crystal; space group; case; theory; result
ZnSeS₂; Ama2; -; ML-PBEsol; formation enthalpy -0.28 eV atom⁻¹
Cs₉Al₁₀O₁₉; R3; -; ML-r2SCAN; bulk modulus B 50.9 GPa
NaIn₃N₄; P3̄m1; (011̄3)-oriented surface; ML-r2SCAN; WF 4.13 eV
Au(110)–ML BiOCl interface; -; -; ML-r2SCAN+rVV10; unrelaxed work of adhesion 0.44 J m⁻²
Mg₈NiPb₂; C2/m; -; ML-r2SCAN; modulus of rigidity 18.8 GPa
La₇PN₅; Cmcm; La–P antisite pair, charge: 0; ML-r2SCAN; swap energy ΔE_swap for two nearby atoms 4.97 eV
Ir(001)/HfSiO₄(101) stack; -; -; ML-r2SCAN+rVV10 with HSE06 band edges; n-SBH 3.95 eV
Sb₆₁B₃₉ glass (at.%); -; -; an ML model of a learned potential; density 5.07 g cm⁻³